Estimates from a network trained on simulations (not calculations):

## SrSiAlOx glass (Sr:Si:Al = 47:32:21)
ML-r2SCAN meta-GGA results
remark: a learned potential made the glass
energy of formation: -3.19 eV/atom

## Ge-Sc-O-N glass (cation ratio Ge:Sc = 89:11, N/(N+O) = 0.36)
ML-r2SCAN meta-GGA results
remark: a learned potential made the glass
energy of formation: -1.62 eV/atom

## Sc-Si-Al-O-N glass (cation ratio Sc:Si:Al = 60:22:18, N/(N+O) = 0.37)
ML-r2SCAN meta-GGA results
remark: a learned potential made the glass
energy of formation: -2.63 eV/atom

## amorphous Ge47Si16Se24S13
ML-r2SCAN+D3 results
remark: a learned potential made the glass
energy of formation: -0.10 eV/atom

## Ta-Al-O-N glass (cation ratio Ta:Al = 76:24, N/(N+O) = 0.08)
ML-r2SCAN meta-GGA results
remark: a learned potential made the glass
energy of formation: -2.77 eV/atom

## Ge–Si–Se–S glass (40 at.% Ge, 16 at.% Si, 10 at.% Se and 34 at.% S)
ML-r2SCAN+D3 results
remark: a learned potential made the glass
energy of formation: -0.20 eV/atom

## Ge–As–Sb–Se glass (24 at.% Ge, 6 at.% As, 23 at.% Sb and 47 at.% Se)
ML-r2SCAN+D3 results
remark: a learned potential made the glass
energy of formation: -0.09 eV/atom

## Si-La-Al-O-N glass (cation ratio Si:La:Al = 76:18:6, N/(N+O) = 0.26)
ML-r2SCAN meta-GGA results
remark: a learned potential made the glass
energy of formation: -2.53 eV/atom